Q: What does ML-r2SCAN meta-GGA give for AuNiReNb (Pmmm)?
A: The ρ0λ product is 11 ×10⁻¹⁶ Ω m².

Q: What does ML-r2SCAN meta-GGA give for InNiSe3Ta (P2_1/m)?
A: The ρ0λ product is 239 ×10⁻¹⁶ Ω m².

Task: estimate the ML-r2SCAN meta-GGA result for AuP2Sn4 (C2/m).
Answer: ρ0λ product 25 ×10⁻¹⁶ Ω m²

Q: What does ML-r2SCAN meta-GGA give for La2Rh3Al9 (Cmcm)?
A: The ρ0λ product is 25 ×10⁻¹⁶ Ω m².

Task: estimate the ML-r2SCAN meta-GGA result for Ru2Ge3 (R-3c).
Answer: ρ0λ product 137 ×10⁻¹⁶ Ω m²

Task: estimate the ML-r2SCAN meta-GGA result for AgGa4Pd3Sr2 (P-4m2).
Answer: ρ0λ product 13 ×10⁻¹⁶ Ω m²

Q: What does ML-r2SCAN meta-GGA give for Sb2SeY3 (I4/mmm)?
A: The ρ0λ product is 26 ×10⁻¹⁶ Ω m².

Task: estimate the ML-r2SCAN meta-GGA result for Ga3In6Sn (R32).
Answer: ρ0λ product 13 ×10⁻¹⁶ Ω m²

Task: estimate the ML-r2SCAN meta-GGA result for Co4MoV3Zr4 (Amm2).
Answer: ρ0λ product 23 ×10⁻¹⁶ Ω m²

Task: estimate the ML-r2SCAN meta-GGA result for AuBa3Ge2In3 (Cmc2_1).
Answer: ρ0λ product 45 ×10⁻¹⁶ Ω m²

Q: What does ML-r2SCAN meta-GGA give for Sn5Ti7Zn (Imm2)?
A: The ρ0λ product is 31 ×10⁻¹⁶ Ω m².

Q: What does ML-r2SCAN meta-GGA give for EuO16Pd2Se4 (C2/m)?
A: The ρ0λ product is 184 ×10⁻¹⁶ Ω m².

Q: What does ML-r2SCAN meta-GGA give for Ga2NbPd (P4/mmm)?
A: The ρ0λ product is 14 ×10⁻¹⁶ Ω m².

Task: estimate the ML-r2SCAN meta-GGA result for AlMg2Sc (P4mm).
Answer: ρ0λ product 15 ×10⁻¹⁶ Ω m²

Task: estimate the ML-r2SCAN meta-GGA result for Bi2Na2Ni (P6_3/mmc).
Answer: ρ0λ product 28 ×10⁻¹⁶ Ω m²

Task: estimate the ML-r2SCAN meta-GGA result for Fe2Hf3V5 (Ibam).
Answer: ρ0λ product 19 ×10⁻¹⁶ Ω m²

Task: estimate the ML-r2SCAN meta-GGA result for AlBi8Ga7 (P-3m1).
Answer: ρ0λ product 62 ×10⁻¹⁶ Ω m²

Q: What does ML-r2SCAN meta-GGA give for Co7Fe4Pd15Pt12Sn (Pnma)?
A: The ρ0λ product is 14 ×10⁻¹⁶ Ω m².

Task: estimate the ML-r2SCAN meta-GGA result for GePdRhZn (Cmme).
Answer: ρ0λ product 12 ×10⁻¹⁶ Ω m²

Task: estimate the ML-r2SCAN meta-GGA result for SbZn5 (P6/mmm).
Answer: ρ0λ product 9 ×10⁻¹⁶ Ω m²

Q: What does ML-r2SCAN meta-GGA give for ScNi2AuSb4 (R-3m)?
A: The ρ0λ product is 15 ×10⁻¹⁶ Ω m².

Q: What does ML-r2SCAN+rVV10 give for AgLa4PdTe2 (P2/m)?
A: The ρ0λ product is 27 ×10⁻¹⁶ Ω m².

Task: estimate the ML-r2SCAN meta-GGA result for Sr16Ca3AgPd2 (P3m1).
Answer: ρ0λ product 47 ×10⁻¹⁶ Ω m²

Task: estimate the ML-r2SCAN meta-GGA result for Nb2O5Sr2 (P4/mmm).
Answer: ρ0λ product 24 ×10⁻¹⁶ Ω m²

Q: What does ML-r2SCAN+rVV10 give for GaGeSb4Te2 (P2/m)?
A: The ρ0λ product is 18 ×10⁻¹⁶ Ω m².

Q: What does ML-r2SCAN meta-GGA give for BaCaCuSi3 (Fmmm)?
A: The ρ0λ product is 82 ×10⁻¹⁶ Ω m².

Q: What does ML-r2SCAN meta-GGA give for Ga2Rh2Zr7 (Imm2)?
A: The ρ0λ product is 20 ×10⁻¹⁶ Ω m².

Q: What does ML-r2SCAN meta-GGA give for In2Ni9Pr (Pnma)?
A: The ρ0λ product is 17 ×10⁻¹⁶ Ω m².

Q: What does ML-r2SCAN meta-GGA give for CoTaTi4 (Cmmm)?
A: The ρ0λ product is 12 ×10⁻¹⁶ Ω m².

Q: What does ML-r2SCAN+rVV10 give for Hf3P4 (Pm)?
A: The ρ0λ product is 56 ×10⁻¹⁶ Ω m².

Q: What does ML-r2SCAN meta-GGA give for MgPt2Zr2 (Immm)?
A: The ρ0λ product is 12 ×10⁻¹⁶ Ω m².

Q: What does ML-r2SCAN meta-GGA give for Mg2Sn5 (C2/m)?
A: The ρ0λ product is 11 ×10⁻¹⁶ Ω m².